Surrogate-model predictions for real and hypothetical materials.

ML-DFT (r2SCAN) gives triclinic AgTaO4 (P1) an estimated band gap of 0.39 eV.

ML-r2SCANh gives rhombohedral ZnHfN2 (R-3m) an estimated band gap of 2.76 eV.

ML-DFT (r2SCAN) predicts that monoclinic Cs4In3GaP4 (Pm) has an estimated band gap of 0.94 eV.

ML-DFT (r2SCAN) predicts that monoclinic Ho8Bi3O8Te (C2/m) (remark: 4f levels left out) has an estimated band gap of 0.00 eV.